Properties predicted by machine learning for materials that may not exist (not calculations):

When TlAg$_4$B$_3$Se$_2$S$_6$ (Pc) is calculated with ML-r2SCAN+rVV10 shifted to the HSE06 gap, the efficiency of an ideal solar cell 0.5 μm thick by direct absorption is 22.3 %.

When KRu(SO$_4$)$_2$ (C2/m) is calculated with ML-r2SCAN shifted to the HSE06 gap, the efficiency of an ideal solar cell 0.5 μm thick by direct absorption is 3.1 %.

We ran ML-r2SCAN+rVV10 shifted to the HSE06 gap on Dy$_3$Lu$_2$Ag$_5$Sn$_5$Te$_{15}$ (Pnma) and found that its efficiency of an ideal solar cell 0.5 μm thick by direct absorption is 21.8 %.

When K$_5$TeBrF$_2$ (Immm) is calculated with ML-r2SCAN+rVV10 shifted to the HSE06 gap, the efficiency of an ideal solar cell 0.5 μm thick by direct absorption is 2.0 %.

When NaAgNpTe$_3$ (Cmcm) is calculated with ML-r2SCAN+rVV10 shifted to the HSE06 gap, the efficiency of an ideal solar cell 0.5 μm thick by direct absorption is 24.8 %.

We ran ML-r2SCAN shifted to the HSE06 gap + SOC on Nd$_3$ScO$_4$S$_3$ (Amm2) and found that its efficiency of an ideal solar cell 0.5 μm thick by direct absorption is 3.3 %.

When GaScNiS$_4$ (Imma) is calculated with ML-r2SCAN shifted to the HSE06 gap, the efficiency of an ideal solar cell 0.5 μm thick by direct absorption is 19.8 %.

When Na$_2$Pb$_3$ThSe$_6$ (C2/m) is calculated with ML-r2SCAN shifted to the HSE06 gap + SOC, the efficiency of an ideal solar cell 0.5 μm thick by direct absorption is 19.5 %.

We ran ML-r2SCAN+rVV10 shifted to the HSE06 gap on GdAt$_2$Cl (C2/m) and found that its efficiency of an ideal solar cell 0.5 μm thick by direct absorption is 1.6 %.

When Ca4N2S (Cmcm) is calculated with ML-r2SCAN shifted to the HSE06 gap, the efficiency of an ideal solar cell 0.5 μm thick by direct absorption is 17.8 %.

When Cs$_3$Tl$_5$Br$_8$ (R$\bar{3}$m) is calculated with ML-r2SCAN shifted to the HSE06 gap + SOC, the efficiency of an ideal solar cell 0.5 μm thick by direct absorption is 2.4 %.

When MgO(Se$_2$O$_7$)(SeO$_4$) (P$\bar{1}$) is calculated with ML-r2SCAN+rVV10 shifted to the HSE06 gap, the efficiency of an ideal solar cell 0.5 μm thick by direct absorption is 0.7 %.

When LiAgAt$_2$ (P3m1) is calculated with ML-r2SCAN+rVV10 shifted to the HSE06 gap, the efficiency of an ideal solar cell 0.5 μm thick by direct absorption is 18.2 %.

When Sr$_6$La$_3$Cu$_3$Ti$_3$O$_{20}$ (Cm) is calculated with ML-r2SCAN shifted to the HSE06 gap, the efficiency of an ideal solar cell 0.5 μm thick by direct absorption is 21.3 %.

We ran ML-r2SCAN shifted to the HSE06 gap on LiV$_3$Cu$_6$Au$_2$S$_{12}$ (P$\bar{4}$2m) and found that its efficiency of an ideal solar cell 0.5 μm thick by direct absorption is 16.3 %.

When Na$_2$Pb$_3$HfS$_6$ (C2/m) is calculated with ML-r2SCAN+rVV10 shifted to the HSE06 gap, the efficiency of an ideal solar cell 0.5 μm thick by direct absorption is 8.5 %.

We ran ML-r2SCAN shifted to the HSE06 gap on Ra$_2$ZnF$_6$ (I4/mmm) and found that its efficiency of an ideal solar cell 0.5 μm thick by direct absorption is 0.0 %.

We ran ML-r2SCAN shifted to the HSE06 gap on CuYS2 (Pnma) and found that its efficiency of an ideal solar cell 0.5 μm thick by direct absorption is 4.5 %.

When Li$_2$GeMo$_3$O$_8$ (P6$_3$mc) is calculated with ML-r2SCAN+U shifted to the HSE06 gap, the efficiency of an ideal solar cell 0.5 μm thick by direct absorption is 22.0 %.

When Se$_{22}$H$_{24}$P$_2$O$_6$S (P1) is calculated with ML-r2SCAN+rVV10 shifted to the HSE06 gap, the efficiency of an ideal solar cell 0.5 μm thick by direct absorption is 7.2 %.

We ran ML-r2SCAN+U shifted to the HSE06 gap on CaLaAlTiO$_6$ (Pc) and found that its efficiency of an ideal solar cell 0.5 μm thick by direct absorption is 0.0 %.

When Sb3CoSiS7 (P63) is calculated with ML-r2SCAN shifted to the HSE06 gap, the efficiency of an ideal solar cell 0.5 μm thick by direct absorption is 17.0 %.

When Ba$_2$Cr$_2$Ti$_4$O$_{13}$ (C2/m) is calculated with ML-r2SCAN+U shifted to the HSE06 gap, the efficiency of an ideal solar cell 0.5 μm thick by direct absorption is 0.4 %.

We ran ML-r2SCAN shifted to the HSE06 gap on LiHgP (P4/nmm) and found that its efficiency of an ideal solar cell 0.5 μm thick by direct absorption is 20.4 %.